These calculated values have been blurred a little, so none is exact.

Approximate r2SCAN+rVV10 with HSE06 band edges puts the valence band offset (SiO2 relative to GeTe) for P3221 SiO2(01-11) on Fm-3m GeTe(110) at about -4.07 eV.
Density functional theory with approximate HSE06 hybrid DFT puts the barrier to long-range migration in three dimensions for Mg hopping between interstitial positions in O2 Zr1 (P21/c, monoclinic, monoclinic, charge state +2) at 2.1 eV.
Note on the Ir(Ba) alloy at 750 K: strongest segregation energy with approximate r2SCAN meta-GGA is -3.61 eV.
In this work, the valence band offset (GaAsO4 relative to NaNO3) for GaAsO4(0001) on top of NaNO3(0001) at the approximate r2SCAN+rVV10 with HSE06 band edges level is about -1.13 eV.
The approximate HSE06 hybrid DFT value of the metastable E_CBM - E(+3/+2) for the C–B complex (C_N–B_Ga) in Ga1 N1 (remark: B_Ga–C_N(+3) has rearranged away from the named sites) is 2.32 eV.
Method: approximate HSE06 hybrid DFT; property: interface segregation energy E_seg with respect to bulk Si; structure: B in place of Ge or Si at the interface of Si0.5Ge0.5 on Si(001) (1.69×10¹⁴ per cm²) (remark: the alloy is an ordered stand-in); value: -0.19 eV.
[approximate HSE06 hybrid DFT] The interface segregation energy E_seg with respect to bulk Si for Sb in place of Ge or Si at the interface of Si0.75Ge0.25 on Si(001) (1.69×10¹⁴ per cm²) (remark: the alloy is an ordered stand-in) is -0.08 eV.
Approximate HSE06 hybrid DFT | Mg on Hf's site next to Ti on Hf's site in HfO2 (Pca21) (remark: Mg_Hf–Ti_Hf(-4) may not be converged) | binding energy E_b (Mg_Hf^-2 + Ti_Hf^-2 ⇌ (Mg_Hf-Ti_Hf)^-4, isolated defects minus complex) | about -1.1 eV
Result for substitutional P on Ge or Si sites at the Ge/Si(110) interface (1.59×10¹⁴ per cm²), approximate r2SCAN meta-GGA level, interface segregation energy E_seg with respect to bulk Ge: about -0.04 eV.
Note that the approximate r2SCAN+rVV10 with HSE06 band edges conduction band offset (Y2Ti2O7 relative to Cs2PtCl6) for Y2Ti2O7(110) on top of Cs2PtCl6(110) is 2.29 eV.
The value we adopt for the approximate r2SCAN meta-GGA E_seg (relative to bulk Si0.75Ge0.25) of In in place of Ge or Si at the interface of Si0.75Ge0.25 on Si(110) (0.6×10¹⁴ per cm²) (remark: the alloy is an ordered stand-in) is 0.0 eV.
